Rough figures, taken from calculations and perturbed at random

Compound & Space group & System & Method & Remark & Result \\
\hline
zinc-blende gallium arsenide & F-43m, No. 216 & B-S pair (B_Ga–S_As) & approximate HSE & - & E_c − ε(+/0) -0.13 eV \\
monoclinic ZrO2 & P21/c & Ga on Zr's site next to Sc on Zr's site & approximate HSE & the host may rearrange around Ga_Zr–Sc_Zr(0) & E_c − ε(0/2−) 3.49 eV \\